{"compound": "MgBaTe2", "space_group": "Pnma, orthorhombic", "system": "Y replacing Ba", "method": "ML-r²SCAN+rVV10 with HSE06 band edges", "remark": "further charges may be stable", "(0/+) charge transition level above the VBM [eV]": 1.8}